P4/mbm Nb$_{3}$B$_{2}$(100) on top of F$\bar{4}$3m gallium nitride (110) was studied in ML-r²SCAN+rVV10 (remark: this method failed a lab check), where its work of separation equals 3.19 J/m².
Within ML-r²SCAN+rVV10, Im$\bar{3}$m lithium(110) on top of Fd$\bar{3}$m HfW$_{2}$(110) (remark: this method failed a lab check) is found to have a work of separation of 2.45 J/m².
R-3m SrSn2As2(0001) on Pnma NiSi(111), fit 2 was studied in ML-r²SCAN+rVV10 (remark: this method failed a lab check), where its work of separation equals 1.51 J/m².
Within ML-r²SCAN+rVV10, P6/mmm TaB2(10-12) on R-3c TeO3(01-12) (remark: this method failed a lab check) is found to have a work of separation of 5.87 J/m².
Fm-3m Pd(100) on P63/mmc Hf(10-10) was studied in ML-r²SCAN+rVV10 (remark: this method failed a lab check), where its work of separation equals 5.70 J/m².
Within ML-r²SCAN+rVV10, I4/mcm dimolybdenum boride (101) on top of C222$_{1}$ barium metaniobate (021) (remark: this method failed a lab check) is found to have a work of separation of 1.58 J/m².
P42/mnm MgF2(101) on Pm-3m FeNi3(111) was studied in ML-r²SCAN+rVV10 (remark: this method failed a lab check), where its work of separation equals 0.97 J/m².
Pm$\bar{3}$m barium zirconate (110) on top of P$\bar{4}$2$_{1}$m AgYTe$_{2}$(001) was studied in ML-r²SCAN+rVV10 (remark: this method failed a lab check), where its work of separation equals 0.97 J/m².
Within ML-r²SCAN+rVV10, P4/mbm Hf3Si2(100) on I4/mmm Ba2ZrS4(001) (remark: this method failed a lab check) is found to have a work of separation of 1.56 J/m².
I$\bar{4}$2d silver indium selenide (110) on top of Pm$\bar{3}$m potassium zinc fluoride (110) was studied in ML-r²SCAN+rVV10 (remark: this method failed a lab check), where its work of separation equals 0.66 J/m².
Pm$\bar{3}$m HfRu(110) on top of R$\bar{3}$c YGaO$_{3}$(10$\bar{1}$4) was studied in ML-r²SCAN+rVV10 (remark: this method failed a lab check), where its work of separation equals 2.84 J/m².
P$\bar{3}$m1 tantalum hemicarbide (0001) on top of R$\bar{3}$c alumina(0001), coincidence cell 2 was studied in ML-r²SCAN+rVV10 (remark: this method failed a lab check), where its work of separation equals 1.78 J/m².